ML estimates for real and hypothetical materials (not calculations).

We ran ML-r²SCAN+rVV10 on monoclinic B₁₉H₁₆O in Cc and found that its hole effective mass is 15.3 m_e.
We ran ML-r2SCAN on cubic Rb₂AgGaF₆ in Fm-3m and found that its hole effective mass is 3.03 m_e.